Learned estimates of DFT results for real and hypothetical materials:

We ran ML-r2SCAN meta-GGA on NiB2 (I4_1/amd, #141) and found that its formation energy is -0.03 eV/atom. When InGePo2 (P4/mmm, #123) is calculated with ML-r2SCAN meta-GGA, the formation energy is 0.06 eV/atom.